Surrogate-model predictions for real and hypothetical materials:

[ML-DFT-r2SCAN] CdLu on Al2O3 (remark: a learned potential made the glass; this method failed a lab check): effective work function = 3.41 eV
[ML-DFT-r2SCAN] Ta3Sb on amorphous Al2O3 (remark: a learned potential made the glass; this method failed a lab check): effective work function = 4.30 eV
[ML-DFT-r2SCAN] RuZr on SiO2 (remark: a learned potential made the glass; this method failed a lab check): effective work function = 3.68 eV
[ML-DFT-r2SCAN] MnOs on HfSiO4 (remark: a learned potential made the glass; this method failed a lab check): effective work function = 4.58 eV
[ML-DFT-r2SCAN] WTi on Al2O3, with 2 O/nm² at the interface (remark: a learned potential made the glass; this method failed a lab check): effective work function = 3.89 eV
[ML-DFT-r2SCAN] Y3Al on SiO2 (remark: a learned potential made the glass; this method failed a lab check): effective work function = 3.25 eV
[ML-DFT-r2SCAN] crystalline RhW on HfO2, with 2 O/nm² at the interface (remark: a learned potential made the glass; this method failed a lab check): effective work function = 4.50 eV
[ML-DFT-r2SCAN] Ir3Y on HfSiO4, with 4.5 O/nm² at the interface (remark: a learned potential made the glass; this method failed a lab check): effective work function = 4.62 eV
[ML-DFT-r2SCAN] Tl3V on amorphous Al2O3 (remark: a learned potential made the glass; this method failed a lab check): effective work function = 3.83 eV
[ML-DFT-r2SCAN] Ag3Y on ZrO2 (remark: a learned potential made the glass; this method failed a lab check): effective work function = 3.64 eV
[ML-DFT-r2SCAN] Al3Co on amorphous HfSiO4 with 2 O/nm² between them (remark: a learned potential made the glass; this method failed a lab check): effective work function = 4.08 eV
[ML-DFT-r2SCAN] Mo3Sn on ZrO2, with 7 O/nm² at the interface (remark: a learned potential made the glass; this method failed a lab check): effective work function = 4.61 eV
[ML-DFT-r2SCAN] crystalline Nb3AlN4 on Al2O3, with 7 O/nm² at the interface (remark: a learned potential made the glass; this method failed a lab check): effective work function = 5.24 eV
[ML-DFT-r2SCAN] Ni3Be on amorphous SiO2 (remark: a learned potential made the glass; this method failed a lab check): effective work function = 4.40 eV
[ML-DFT-r2SCAN] crystalline TaTiC2 on HfO2, with 7 O/nm² at the interface (remark: a learned potential made the glass; this method failed a lab check): effective work function = 3.82 eV
[ML-DFT-r2SCAN] AlLa on HfO2 (remark: a learned potential made the glass; this method failed a lab check): effective work function = 3.28 eV
[ML-DFT-r2SCAN] crystalline ZrNbN2 on ZrO2, with 7 O/nm² at the interface (remark: a learned potential made the glass; this method failed a lab check): effective work function = 4.52 eV
[ML-DFT-r2SCAN] crystalline Sc3Ru on amorphous HfO2 with 2 O/nm² between them (remark: a learned potential made the glass; this method failed a lab check): effective work function = 3.42 eV
[ML-DFT-r2SCAN] largely disordered NiSr on amorphous HfSiO4 with 4.5 O/nm² between them (remark: a learned potential made the glass; this method failed a lab check): effective work function = 3.66 eV
[ML-DFT-r2SCAN] crystalline RuMo on ZrO2 (remark: a learned potential made the glass; this method failed a lab check): effective work function = 4.12 eV
[ML-DFT-r2SCAN] Ir3Si on Al2O3 (remark: a learned potential made the glass; this method failed a lab check): effective work function = 4.85 eV
[ML-DFT-r2SCAN] Sn3Y on ZrO2 (remark: a learned potential made the glass; this method failed a lab check): effective work function = 3.76 eV
[ML-DFT-r2SCAN] crystalline NbNiN2 on HfSiO4 (remark: a learned potential made the glass; this method failed a lab check): effective work function = 4.32 eV
[ML-DFT-r2SCAN] largely disordered Ir3La on HfO2, with 2 O/nm² at the interface (remark: a learned potential made the glass; this method failed a lab check): effective work function = 4.19 eV